Estimates, from a fitted model

For each compound: ML-estimated thermal conductivity [W/(cm K)]; ML-estimated atomic volume [Å³/atom]
Ag1 Al7 Eu3 S14 is 0.0145 22.8
As2 Be2 Yb1 is 0.072 17.37
Li0.9Na2.1Bi2Cl9 is 0.00460 26.6
Cr2 Mn2 O7 Tb1 is 0.0303 10.67
Sr0.7Ca0.3F2 is 0.0368 15.33
Li1 Mg1 Pb1 is 0.240 23.0
Sr3As1.4B0.6O2.76 is 0.0176 20.9
cubic Dy1 Na1 Te2 (Fm-3m) is 0.0173 31.5
In1 Nb3 O9 is 0.0228 11.95
Dy4 Nd3 O14 S4 Sc5 is 0.0295 15.04
Pb0.7Sn0.3S is 0.0069 25.6
Ba1 S3 Sn1 is 0.0102 24.7
Cl6 Hg9 O18 Sc5 Y3 is 0.0147 16.30
C6 N7 Tb2 is 0.053 14.46
Ga1 Ge1 Te3 is 0.0104 29.8
Mn3 Se5 Sn1 is 0.0187 23.1